ML-r2SCAN with HSE06's shift gives amorphous Si0.53P0.29Hf0.18O2.15 (remark: a learned potential made the glass; this method failed a lab check) a predicted Tauc gap energy E_T of 6.6 eV.

ML-hybrid DFT (HSE06) predicts that ordered Mg0.75Zn0.25Te [P-43m] has a high-frequency dielectric constant ε_∞ of 5.5.

ML-DFT (r2SCAN) predicts that a Ga17Al12(110) slab [I-43m] has a workfunction of 4.2 eV.

ML-DFT (r2SCAN) predicts that Mn5Cr7 [P-3m1] has a formation energy per atom of 0.1 eV atom⁻¹.